Approximate values from a learned model for materials that may not exist (not calculations):

We ran ML-r2SCAN meta-GGA on La$_{8}$Si$_{5}$Bi (I-4, no. 82) and found that its max. plasma freq. is 1.42 eV. When NiCoSi$_{2}$ (R3, no. 146) is calculated with ML-r2SCAN meta-GGA, the magnetization is 0.075 T. We ran ML-r2SCAN+U on MoNi$_{3}$O$_{6}$ (R-3, no. 148) and found that its lowest energy among non-FM spin configurations, referenced to FM is -13 meV per magnetic atom. When Sr2Ga3In2 (C2/m) is calculated with ML-r2SCAN meta-GGA, the minimum plasma frequency is 2.96 eV. We ran ML-r2SCAN+U on a Zn$_{2}$MnP$_{2}$O$_{8}$(13-1) slab (P2$_{1}$/c, no. 14) and found that its filled surface-state level above E$_{v}$ is 0.360 eV. When Fe$_{2}$Ca$_{4}$AsPS$_{12}$ (Imma, no. 74) is calculated with ML-HSE06 hybrid DFT, the estimated smallest direct gap is 1.81 eV. When MoVLiS$_{6}$ (Cm, no. 8) is calculated with ML-r2SCAN meta-GGA, the estimated smallest direct gap is 0.88 eV. We ran ML-r2SCAN meta-GGA on Fe$_{4}$La$_{3}$Ge$_{6}$ (Pnma, no. 62) and found that its electronic DOS g(E$_{F}$) is 0.468 per eV per atom. We ran ML-r2SCAN meta-GGA on MoCoC3 (Cmcm) and found that its electronic DOS g(E$_{F}$) is 0.297 per eV per atom. We ran ML-r2SCAN meta-GGA on Sr2InSi2 (C2/m) and found that its C12 is 27 GPa. We ran ML-r2SCAN meta-GGA on AuCoY$_{6}$ (Pm-3, no. 200) and found that its energy of cohesion is 4.35 eV/atom. When NiCr3(PO4)6 (P1) is calculated with ML-r2SCAN+U, the fractional change in magnetic moment per fractional change in volume is 0.71. We ran ML-r2SCAN meta-GGA on ordered CdSn$_{0.5}$Si$_{0.5}$P$_{2}$ (I-4, no. 82) and found that its bandgap pressure coefficient α$_{P}$ is 80 meV/GPa. When an Al monovacancy in AlLiGe$_{2}$S$_{6}$ (R3, no. 146) is calculated with ML-r2SCAN with HSE06 band edges (remark: further charges may be stable), the trap depth E$_{c}$ − E$_{t}$ (0/1+) is 1.91 eV. When BaRb$_{2}$Cl$_{2}$F$_{10}$ (P1, no. 1) is calculated with ML-r2SCAN meta-GGA, the density-of-states mass of conduction electrons is 9.3 m_e. We ran ML-r2SCAN meta-GGA on Sr20Ta2Ga3Si4Sn6 (Cmmm) and found that its ε$_{1}$ at 633 nm is 5.7. We ran ML-r2SCAN meta-GGA on BAlO$_{3}$ (P-1, no. 2) and found that its bandgap pressure coefficient α$_{P}$ is 47 meV/GPa. When CsKSiO3 (C2/m) is calculated with ML-r2SCAN + spin-orbit coupling, the spin-splitting strength α in the conduction band is 0.0000 eV Å. When GaPO$_{3}$ (R3m, no. 160) (at a temperature of 300 K) is calculated with ML-r2SCAN meta-GGA, the median mean free path of heat carriers is 32.5 nm. We ran ML-r2SCAN meta-GGA on LaInC2 (P3m1) and found that its √⟨v_F²⟩ is 5.77 ×10⁵ m/s. When a (10-110) slab of HgI$_{2}$ (mercury(II) iodide) (R-3m, no. 166) is calculated with ML-r2SCAN+U+rVV10, the scalar surface stress ½ Tr f (positive if tensile) is 0.13 N/m. When SnCu$_{2}$PSe$_{4}$ (P1, no. 1) is calculated with ML-r2SCAN meta-GGA, the resistivity–mean free path product (ρλ) is 39.8 ×10⁻¹⁶ Ω m². When Tm8Si3Sb3 (C2) is calculated with ML-r2SCAN+rVV10, the max. plasma freq. is 2.02 eV. When PdMnTe (Pnma, no. 62) is calculated with ML-r2SCAN meta-GGA, the spectral position of the reflectivity minimum is 500 nm. When the IrSi(011)/Sn(100) interface is calculated with ML-r2SCAN+rVV10 (remark: this method failed a lab check), the interfacial work of adhesion (bounded above by 2γ of the metal) is 1.18 J m⁻². When Cmc21 Ca3Ti2O7(100) on R-3m NaTmS2(10-14) is calculated with ML-r2SCAN+rVV10, the interface dipole Δ is -2.25 eV. We ran ML-r2SCAN+U on MnFe2Sb2(VO4)6 (R-3) (at 300 K) and found that its ρc_v is 2.08 MJ/(m³ K). When Cu$_{2}$Pd$_{3}$ (R-3m, no. 166) is calculated with ML-r2SCAN meta-GGA, the max. atomic-sphere spin moment m$_{s}$ is 0.31 μ_B. When La16EuZn7B16 (R-3m) is calculated with ML-r2SCAN meta-GGA, the reflectivity at 633 nm is 54.3 %. We ran ML-r2SCAN meta-GGA on ZnGe (Pnma, no. 62) and found that its phonon free energy at 298 K is -38 meV/atom. When CdRb$_{2}$PH (P2$_{1}$/m, no. 11) is calculated with ML-HSE06 hybrid DFT, the estimated smallest direct gap is 2.34 eV. We ran ML-r2SCAN+rVV10 on Pd$_{4}$H$_{3}$ (R-3m, no. 166) and found that its v$_{l}$ is 4.79 km/s.